scheelite TaGdO₄ by ML-r²SCAN and HSE06 → ionic permittivity 15.5
orthorhombic ZrAg₂BaS₄ (space group I222) by ML-r²SCAN and r²SCAN+rVV10 → ionic permittivity 6.7
triclinic WSr₂N₃ (space group P1̄) by ML-r²SCAN → ionic permittivity 8.9
triclinic BiFeInLaO₆ (space group P1̄) by ML-r²SCAN+U and HSE06 → ionic permittivity 28.6
monoclinic ScP₃O₉ (space group P2₁/m) by ML-r²SCAN → ionic permittivity 3.29
K2NaLa2V3O12 (space group C2/c) by ML-r²SCAN → ionic permittivity 7.9
rhombohedral AlGeWAuO₇ (space group R3) by ML-PBEsol+U → ionic permittivity 7.3
monoclinic TiBa₂Se₄ (space group P2₁/m) by ML-r²SCAN and r²SCAN+rVV10 → ionic permittivity 6.4
monoclinic PdFe₂O₅ (space group C2/c) by ML-r²SCAN+U and HSE06 → ionic permittivity 10.4
monoclinic WNiSr₂O₆ (space group C2/m) by ML-r²SCAN+U and HSE06 → ionic permittivity 15.2
monoclinic ordered Na₀.₅Li₀.₅ZnCl₃ (space group C2/c) by ML-r²SCAN and r²SCAN+rVV10 → ionic permittivity 3.22
monoclinic ordered Mg₀.₅Zn₀.₅Te (space group Cm) by ML-r²SCAN → ionic permittivity 2.54
Mn3Sc4V6O24 (space group P-1) by ML-r²SCAN+U and HSE06 → ionic permittivity 9.7
Ba2Pt3O8 (space group R-3m) by ML-r²SCAN → ionic permittivity 4.8
CsCaAs (space group P-62m) by ML-r²SCAN and r²SCAN+rVV10 → ionic permittivity 6.2
monoclinic WPOF₉ (space group P2₁/c) by ML-r²SCAN and r²SCAN+rVV10 → ionic permittivity 2.03
La3(TeO6)(BO3) (space group I-43m) by ML-r²SCAN → ionic permittivity 10.4
Ga2GeTe (space group I41/acd) by ML-r²SCAN and r²SCAN+rVV10 → ionic permittivity 2.71
monoclinic CoCaSeO₅ (space group C2/c) by ML-r²SCAN+U and HSE06 → ionic permittivity 8.6
triclinic CdZn₂Mg₃Ge₃Se₁₂ (space group P1̄) by ML-r²SCAN and r²SCAN+rVV10 → ionic permittivity 3.26
orthorhombic ZrSr₂BaO₅ (space group Immm) by ML-r²SCAN → ionic permittivity 27.8
Cu6(BP4O16)(PO4) (space group I-4c2) by ML-r²SCAN → ionic permittivity 4.9
cubic ReTl₂Cl₆ (space group Fm3̄m) by ML-r²SCAN+rVV10 and HSE06 → ionic permittivity 6.8
orthorhombic CuY₂O₄ (space group Cmce) by ML-r²SCAN and HSE06 → ionic permittivity 10.6